A fitted model's guesses (not first-principles results).

Compound & Space group & System & Functional & Remark & Result \\
\hline
MgMo2O7 & P21 & Nb on Mo's site & an ML model of the study of a defect (r2SCAN, against HSE06's band edges) & further charges may be stable & mid-gap defect formation energy in the most favourable chemical-potential limit 2.47 eV \\
BaTe24Rh7 & Im-3 & - & ML-r²SCAN & - & estimated band gap 0.00 eV \\
Au2Ni30Ga3In2Sc5 & P-4m2 & - & ML-r²SCAN & - & formation energy -0.29 eV per atom \\
Zn3Sc2La4C3 & R-3m & - & ML-r²SCAN & - & plasma frequency 2.35 eV \\
cubic MgTe2 (110)/orthorhombic Sc2Se3 (001) stack & - & - & ML-r2SCAN+rVV10 & this method failed a lab check & work of separation 0.61 J/m2 \\
Ca2ZrN2 & P-3m1 & Ca and Zr on each other's sites, charge: 0 & ML-r²SCAN & - & total energy change on exchanging the positions of two nearby atoms 1.24 eV \\
tetragonal tin(II) oxysulfate (Sn$_{2}$O(SO$_{4}$)) & #114 & Nd atom occupying a Sn lattice site, at the chemical potential limit most favorable to the defect & ML-r2SCAN with HSE06 band edges & further charges may be stable & formation energy (EF = Eg/2) 1.93 eV \\
fcc Cu (100)/tetragonal LaCuOS (102) stack & - & - & ML-r2SCAN+rVV10 & this method failed a lab check & work of separation 1.43 J/m2 \\
P4/nmm PrSF(001) on R-3m Ca2Pt3O8(0001) & - & - & ML-r2SCAN+rVV10 with HSE06 band edges & 4f levels left out & valence band offset of PrSF with respect to Ca2Pt3O8 -1.33 eV \\
amorphous Ta69Bi31 oxide & - & - & ML-r²SCAN & a learned potential made the glass & total dielectric constant (electronic + ionic) 23.0 \\
a-SiO2/a-HfO2 interface with Pm–Mo oxide interlayer (cation ratio 75:25) & - & - & ML-r²SCAN & a learned potential made the glass; this method failed a lab check; the HfO2 is largely crystalline & threshold voltage shift -0.423 V \\
Os4Sn7TaZr4Hf4 & P1 & - & ML-r²SCAN & - & formation energy -0.51 eV per atom \\
RuBa3P3 & P4/nmm & - & ML-r²SCAN & - & incompressibility 41.4 GPa \\
K5RbCa2AlBi3As & P-1 & at 300 K & ML-r2SCAN+rVV10 & - & κ_lat without phonon-isotope scattering 0.46 W/m·K \\
TiLuN2 & R-3m & - & ML-r²SCAN & - & formation energy -1.92 eV per atom \\
Ba4Mn2Ti2O11 & P42/mmc & - & ML-r²SCAN & - & mh* 1.41 m_0 \\